{"compound": "Y2In3GaAgPt", "space_group": "I4/m", "method": "ML-DFT (r2SCAN)", "550 nm reflectance [%]": 57.2}
{"compound": "Y10Mn13N18", "space_group": "I-43m", "method": "ML-DFT (r2SCAN)", "density of states at the Fermi level [per eV per atom]": 0.181}